Estimated by a model fitted to DFT

alpha-alumina, nearest-neighbor Si_{O}–H_{i} pair
functional: surrogate HSE06
binding energy of the complex (energy released on pairing) for (Si_{O}–H_{i})⁵⁺ from Si_{O}⁴⁺ + H_{i}⁺: -0.57 eV

wurtzite gallium nitride [P63mc], nearest-neighbor Ag_{Ga}–N_{i} pair
functional: surrogate HSE06
binding energy of the complex (energy released on pairing) for (Ag_{Ga}–N_{i})²⁺ from Ag_{Ga}⁰ + N_{i}²⁺: 2.07 eV

HfZrO4 [Pc], Al on Hf's site next to interstitial F, an ordered alloy
functional: ML-predicted HSE06
binding energy of the complex (energy released on pairing) for (Al_{Hf}–F_{i})²⁻ from Al_{Hf}⁻ + F_{i}⁻: 0.2 eV

zinc-blende gallium arsenide, nearest-neighbor Zn_{Ga}–Co_{i} pair
functional: ML-HSE06
binding energy of the complex (energy released on pairing) for neutral defects: 1.8 eV

4H-silicon carbide, nearest-neighbor Ca_{C}–Se_{Si} pair
functional: ML-HSE06
binding energy of the complex (energy released on pairing) for (Ca_{C}–Se_{Si})⁻ from Ca_{C}²⁻ + Se_{Si}⁺: 2.43 eV

IGZO (InGaZnO4) [P2/m], nearest-neighbor La_{Ga}–V_{Ga} pair, ordered alloy
functional: ML-predicted HSE06
binding energy of the complex (energy released on pairing) for (La_{Ga}–V_{Ga})²⁻ from La_{Ga}⁰ + V_{Ga}²⁻: 0.93 eV

monoclinic HfO2 [P21/c], Sn on Hf's site next to interstitial Mn
functional: ML-estimated HSE06
binding energy of the complex (energy released on pairing) for (Sn_{Hf}–Mn_{i})⁴⁺ from Sn_{Hf}⁰ + Mn_{i}⁴⁺: 0.24 eV

alpha-quartz SiO2 [P3221], O on Si's site next to Y on Si's site
functional: ML-predicted HSE06
binding energy of the complex (energy released on pairing) for neutral defects: 2.68 eV

zinc-blende InP [F-43m], C on In's site next to interstitial F
functional: estimated HSE06
binding energy of the complex (energy released on pairing) for (C_{In}–F_{i})⁰ from C_{In}⁺ + F_{i}⁻: 0.79 eV

α-quartz germanium dioxide [P3121], nearest-neighbor Na_{Ge}–Zn_{Ge} pair
functional: ML-HSE06
binding energy of the complex (energy released on pairing) for (Na_{Ge}–Zn_{Ge})⁰ from Na_{Ge}⁰ + Zn_{Ge}⁰: 2.46 eV

carbon (C) [Fd-3m], nearest-neighbor Be_{i}–Be_{i} pair
functional: ML-HSE06
binding energy of the complex (energy released on pairing) for neutral defects: 1.36 eV

w-aluminum nitride, nearest-neighbor Cd_{Al}–H_{i} pair
functional: ML-HSE06
binding energy of the complex (energy released on pairing) for (Cd_{Al}–H_{i})⁺ from Cd_{Al}⁰ + H_{i}⁺: 0.51 eV